ML-r2SCAN gives Ce6Sc8Zn51Ag2 (space group R-3m) a universal anisotropy index (5G_V/G_R + K_V/K_R − 6) of 0.137.
ML-r2SCAN+rVV10 gives In3S3N (space group I4132) a universal anisotropy index (5G_V/G_R + K_V/K_R − 6) of 0.29.
ML-r2SCAN predicts that Ba4Pd3Zn (space group Pmm2) has a universal anisotropy index (5G_V/G_R + K_V/K_R − 6) of 0.44.
ML-r2SCAN predicts that Sc4AuS3 (space group I4/mmm) has a universal anisotropy index (5G_V/G_R + K_V/K_R − 6) of 0.97.